Estimates, from a fitted model

ML-estimated formation energy [eV/at.]:
PrMg$_{4}$ | -0.12
platinum(III) oxide | -0.52
P$_{8}$Tl$_{5}$ | -0.03
Ca$_{2}$Lu$_{2}$O$_{5}$ | -3.61
Mn$_{2}$CdS$_{2}$O$_{10}$ | -1.74
ZnSnCl$_{4}$ | -1.22
Cs$_{3}$FeCl$_{6}$ | -1.87
Na$_{3}$Ge | -0.17
SeHf$_{2}$ | -0.98
SiNi$_{5}$ | -0.32
K3AlN2 | -0.50
CaSn$_{4}$Mo$_{3}$O$_{12}$ | -1.98
ErNb | 0.01
Y3AlCu4Ni2Ge5 | -0.61
YBr$_{5}$O$_{14}$ | -0.43
OMn2 | -1.16